# Estimates from a network trained on simulations for known or invented materials

When an orthorhombic V<sub>3</sub>B<sub>4</sub>(001)/cubic CaF<sub>2</sub>(111) Schottky contact is calculated with ML-r²SCAN+rVV10 with HSE06 band edges (remark: this method failed a lab check), the Φ<sub>Bn</sub> is 2.05 eV.
When the crystalline W<sub>3</sub>YC<sub>4</sub>/amorphous SiO<sub>2</sub> interface is calculated with ML-r²SCAN (remark: a learned potential made the glass; this method failed a lab check), the effective metal work function is 3.76 eV.
When La2ScAl3 [P63/mmc] is calculated with ML-r²SCAN, the plasma energy ħω_p is 2.85 eV.
We ran ML-r²SCAN+rVV10 on the orthorhombic CoB(001)/cubic SrS(100) interface (remark: this method failed a lab check) and found that its work of separation W<sub>sep</sub> is 1.23 J m⁻².
We ran ML-r²SCAN on KCu<sub>3</sub>Re<sub>6</sub>Te<sub>3</sub>S<sub>8</sub> [R-3c, #167] and found that its E<sub>f</sub> is -0.52 eV/atom.
We ran ML-r²SCAN on RhCu [P4/mmm, #123] and found that its predicted energy band gap is 0.00 eV.
When GaC4N2H4I3 [P-1] is calculated with ML-r²SCAN+rVV10, the K<sub>0</sub> is 11.1 GPa.
When Cs<sub>4</sub>Li<sub>3</sub>CuSe<sub>2</sub>O<sub>2</sub> [P-4m2, #115] is calculated with ML-HSE, the predicted energy band gap is 2.54 eV.
When the (100) surface of NiAl2O5 [C2/m] is calculated with ML-r²SCAN, the ionization potential is 7.70 eV.
When orthorhombic RuAs<sub>2</sub>(010) on a rhombohedral MgTiO<sub>3</sub>(0001) substrate is calculated with ML-r²SCAN+rVV10 with HSE06 band edges, the valence band step from MgTiO<sub>3</sub> to RuAs<sub>2</sub> is 1.04 eV.
When AgAlSiO4 [I-4] is calculated with ML-r²SCAN (remark: without LO-TO splitting), the top zone-centre optical mode is 995 cm⁻¹.
When Re2SCl12 [P21/m] is calculated with ML-r²SCAN and r²SCAN+rVV10, the high-frequency dielectric constant ε<sub>∞</sub> is 3.92.
We ran ML-r²SCAN, quasi-harmonic to first order on ZrGa4C4 [P-3m1] and found that its r²SCAN orientation-averaged coefficient of linear thermal expansion at 300 K is 7.0 ppm/K.
When Ca<sub>5</sub>Sn<sub>3</sub>S<sub>11</sub> [P-1, #2] is calculated with ML-r²SCAN+rVV10, quasi-harmonic to first order, the r²SCAN orientation-averaged coefficient of linear thermal expansion at 300 K is 12.3 ppm/K.
We ran ML-r²SCAN+rVV10 with HSE06 band edges on cubic LaAlO<sub>3</sub>(100) on a cubic MgO(100) substrate and found that its valence band step from MgO to LaAlO<sub>3</sub> is -0.37 eV.
When MgPd6Sb2 [P-62m] is calculated with ML-r²SCAN, the shear modulus is 32.7 GPa.